Rough figures, taken from calculations and perturbed at random.

For Bi in place of As at the interface of Al0.25Ga0.75As on GaAs(001) (0.78×10¹⁴ per cm²), we find the approximate DFT (r2SCAN) E_seg (relative to bulk GaAs) to be about 0.02 eV.
With the approximate hybrid DFT (HSE06) functional, the E_seg (relative to bulk Si0.5Ge0.5) for a substitutional Ga impurity (Ge or Si site) at the Si0.5Ge0.5-on-Si(001) interface (1.69×10¹⁴ cm⁻²) (remark: the alloy is an ordered stand-in) works out to about 0.04 eV.
The approximate hybrid DFT (HSE06) metastable double acceptor level (1-/2-) below Ec for the complex formed by nitrogen incorporated on the oxygen sublattice and a lanthanum vacancy in hexagonal La2O3 (P-3m1) is 2.7 eV.
If you need the n-type Schottky barrier for the Yb/β-Ga2O3(001) interface (remark: this method failed its lab check), approximate r2SCAN with HSE06 band edges gives about 0.5 eV.
Turning to P-3m1 SrMg2As2(0001) on I-42m Cu2HgGeS4(110), the approximate r2SCAN+rVV10 with HSE06 band edges barrier height for holes going from SrMg2As2 to Cu2HgGeS4 amounts to about 0.1 eV.
The approximate hybrid DFT (HSE06) transition level (5+/3+) above Ev for the complex formed by carbon incorporated on the oxygen sublattice and tantalum incorporated on the hafnium sublattice in orthorhombic HfO2 (Pca21) (remark: the host may rearrange around C_O–Ta_Hf(+5)) is 2.43 eV.
The approximate r2SCAN+rVV10 with HSE06 band edges result for the barrier height for holes going from BiNbO4 to Na3P of Pnna BiNbO4(010) on P63/mmc Na3P(0001) is -1.74 eV.
For the complex formed by copper incorporated on the gallium sublattice and sulfur incorporated on the arsenic sublattice in ZB GaAs, the approximate hybrid DFT (HSE06) pair binding energy (positive means attraction) for Cu(Ga)^{2-} + S(As)^{1+} ⇌ (Cu(Ga)-S(As))^{1-} is about 1.0 eV.
The approximate r2SCAN+rVV10 with HSE06 band edges result for the barrier height for holes going from PrOI to Cu3TaSe4 of tetragonal PrOI(001) grown on cubic Cu3TaSe4(100) (remark: 4f levels left out) is -1.60 eV.
